Rough figures, taken from calculations and perturbed at random

bixbyite In2O3, zinc substituting for indium beside tin replacing an indium atom; approximate HSE06; binding energy for all-neutral constituents: 2.33 eV
zinc-blende GaAs (F-43m), complex of substitutional N on the As site and Ga substituting for As at nearest-neighbour separation; approximate HSE06; binding energy (positive if they attract) (Ga_As(-2) + N_As(0) → Ga_As–N_As(-2)): -0.22 eV
Si-I, complex of substitutional In on the Si sublattice and S at a Si site; approximate HSE06; binding energy with pair and constituents neutral: 2.67 eV
beta-Ga2O3 (C2/m), Al-on-Ga substitution as a nearest neighbour of Ca substituting for Ga; approximate HSE06; fixed-charge binding energy (q = 0): -0.25 eV
diamond-cubic Ge (Fd-3m), Sn on Ge's site next to interstitial Li; approximate HSE06; binding energy (positive if they attract) (Fermi level at the valence band's top): 0.42 eV
HfZrO4 (Pc), nearest-neighbor pair of a H atom at an interstitial site and Y substituting for Zr, an ordered alloy; approximate HSE06; stabilization energy of the pair in Y_Zr(-1) + H_i(-1) → Y_Zr–H_i(-2): 0.43 eV
β-Si3N4 (P63/m), single O interstitial adjacent to one Al atom in place of a host Si atom; approximate HSE06 (remark: the host may rearrange around O_i(-2)); binding energy evaluated at mid-gap: -0.5 eV
2H-WS2, N on S's site next to a vacancy of W; approximate HSE06; charge-conserving binding energy for N_S(-1) + v_W(-1) → N_S–v_W(-2): -0.53 eV
wurtzite GaN (P63mc), nearest-neighbor pair of a gallium atom at an interstitial site and iron replacing a gallium atom; approximate HSE06 (remark: Fe_Ga–Ga_i(+3) has rearranged away from the named sites); Fermi-level-dependent binding energy at the valence band's top: 1.5 eV
HfO2 (Pca21), Mg_Hf-Sc_Hf complex; approximate HSE06 (remark: the host may rearrange around Mg_Hf–Sc_Hf(+1); the host may rearrange around Mg_Hf(+1)); binding energy (positive if they attract) (Mg_Hf(+1) + Sc_Hf(0) → Mg_Hf–Sc_Hf(+1)): 0.59 eV
theta-Al2O3, Ga on Al's site next to Hf on Al's site; approximate HSE06; charge-neutral pair binding energy: 0.46 eV
monoclinic ZrO2, Ga occupying one Zr site with interstitial F as its nearest neighbour; approximate HSE06 (remark: F_i can rearrange into a lower defect); fixed-charge binding energy for Ga_Zr(-1) + F_i(-1) → Ga_Zr–F_i(-2): -0.18 eV
hexagonal La2O3, Hf substituting for La and the Al-on-La substitution on neighbouring sites; approximate HSE06 (remark: a level of Hf_La(0) may be missing); binding energy (positive if they attract) (between neutral defects): 0.43 eV
Cu2O (Pn-3m), N_O-V_Cu pair; approximate HSE06; stabilization energy of the pair in N_O(0) + v_Cu(-1) → N_O–v_Cu(-1): -0.23 eV
3C-GaP, N on P's site next to S on P's site; approximate HSE06; complex binding energy, N_P(0) + S_P(+1) → N_P–S_P(+1): 0.34 eV
wurtzite ZnO, one Si atom in place of a host Zn atom adjacent to the Zn monovacancy; approximate HSE06; association energy for Si_Zn(+2) + v_Zn(0) → Si_Zn–v_Zn(+2): 1.1 eV
In0.5Ga0.5As, with In and Ga in alternate (001) planes (the real alloy is mostly random), complex of Zn replacing a Ga atom and a H atom at an interstitial site; approximate HSE06; charge-neutral pair binding energy: 1.55 eV
zinc-blende BN, V_B-H_i pair; approximate HSE06 (remark: v_B(-3) may not be converged); binding energy (attraction positive) for v_B(-3) + H_i(+1) → v_B–H_i(-2): 7.16 eV
α-quartz SiO2, B_Si-H_i complex; approximate HSE06; energy gain upon B_Si(0) + H_i(+1) → B_Si–H_i(+1): 0.72 eV
wurtzite AlN, C on N's site next to Sc on Al's site; approximate HSE06; charge-neutral pair binding energy: 0.27 eV
4H-SiC, As_Si-Mg_Si pair; approximate HSE06; pair binding energy for a Fermi level at mid-gap: 1.05 eV
rutile SnO2 (P42/mnm), Sb_Sn-V_Sn complex; approximate HSE06 (remark: Sb_Sn–v_Sn(+1) can rearrange into a lower defect; the host may rearrange around Sb_Sn–v_Sn(+1); Sb_Sn–v_Sn can rearrange into a lower defect; v_Sn(0) can rearrange into a lower defect; the host may rearrange around v_Sn(0); v_Sn can rearrange into a lower defect); binding energy at E_F = the valence band's top: 0.69 eV
anatase TiO2, empty Ti lattice site paired with Nb substituting for Ti at nearest-neighbour distance; approximate HSE06 (remark: the host may rearrange around Nb_Ti–v_Ti(0); the host may rearrange around v_Ti(0)); E_B (neutral): 1.75 eV
SiGe, ordered as zinc blende (the real alloy is random), vacancy on the Si sublattice next to a single O interstitial; approximate HSE06 (remark: v_Si–O_i(-2) can rearrange into a lower defect); pair binding energy (v_Si(-2) + O_i(0) → v_Si–O_i(-2)): 1.13 eV
zinc-blende ZnTe, substitutional N on the Te site in the first coordination shell of the P-on-Te substitution; approximate HSE06 (remark: the host may rearrange around N_Te–P_Te(+2)); binding energy (positive if they attract) (Fermi level at the valence band's top): 1.22 eV